Calculated results with some random noise added

| Formula | Case | Functional | Remark | (+1/0) level measured from the valence band maximum [eV] |
|---|---|---|---|---|
| monoclinic HfO2 | La_Hf substitution next to lutetium on the hafnium site | approximate HSE06 | the host may rearrange around La_Hf–Lu_Hf(+1); the host may rearrange around La_Hf–Lu_Hf(0) | 0.64 |